Machine-learning estimates

With ML-r2SCAN+rVV10 with HSE06 band edges, we obtain for the Pd(001)/Al<sub>2</sub>O<sub>3</sub>(100) (β-gallia type) interface an n-SBH of 3.07 eV. With ML-r2SCAN+rVV10 with HSE06 band edges, we obtain for Zn(0001) on LaScO3(001) (orthorhombic perovskite structure) an n-SBH of 2.32 eV. With ML-r2SCAN+rVV10 with HSE06 band edges, we obtain for the Na(110)/Al<sub>2</sub>O<sub>3</sub>(11−20) (corundum type) interface an n-SBH of 2.29 eV. With ML-r2SCAN+rVV10 with HSE06 band edges, we obtain for the W(110)/orthorhombic perovskite-type LaGaO<sub>3</sub>(100) interface an n-SBH of 1.60 eV. Calculations on Sc(0001) on LiCl(001) (rock salt structure) with ML-r2SCAN+rVV10 with HSE06 band edges yield an n-SBH of 2.38 eV. Calculations on the Rh(111)/scheelite-type LiYF<sub>4</sub>(101) interface with ML-r2SCAN+rVV10 with HSE06 band edges yield an n-SBH of 4.65 eV. Calculations on the Pd(001)/GeO<sub>2</sub>(0001) (quartz type) interface with ML-r2SCAN+rVV10 with HSE06 band edges yield an n-SBH of 0.57 eV. Calculations on the Tl(0001)/bixbyite-type Y<sub>2</sub>O<sub>3</sub>(110) interface with ML-r2SCAN+rVV10 with HSE06 band edges yield an n-SBH of 2.30 eV. Calculations on Os(0001) on SrO-ended SrTiO3(001) (cubic perovskite structure) with ML-r2SCAN+rVV10 with HSE06 band edges yield an n-SBH of 1.75 eV. With ML-r2SCAN+rVV10 with HSE06 band edges, we obtain for Fe(110) on SrF2(110) (fluorite structure) an n-SBH of 3.24 eV. With ML-r2SCAN+rVV10 with HSE06 band edges, we obtain for the Ni(001)/orthorhombic perovskite-type NaTaO<sub>3</sub>(120) interface an n-SBH of 0.36 eV. Calculations on the In(101)/X1 oxyorthosilicate-type La<sub>2</sub>SiO<sub>5</sub>(−101) interface with ML-r2SCAN+rVV10 with HSE06 band edges yield an n-SBH of 2.45 eV. With ML-r2SCAN+rVV10 with HSE06 band edges, we obtain for the Ir(111)/bixbyite-type Y<sub>2</sub>O<sub>3</sub>(110) interface an n-SBH of 2.86 eV. With ML-r2SCAN+rVV10 with HSE06 band edges, we obtain for the Au(001)/rhombohedral trifluoride-type AlF<sub>3</sub>(10−10) interface an n-SBH of 2.76 eV. With ML-r2SCAN+rVV10 with HSE06 band edges, we obtain for CuZn(110) on CaO(110) (rock salt structure) an n-SBH of 2.11 eV. With ML-r2SCAN+rVV10 with HSE06 band edges, we obtain for the Al<sub>3</sub>Sc(111)/Al<sub>2</sub>O<sub>3</sub>(100) (β-gallia type) interface an n-SBH of 2.57 eV.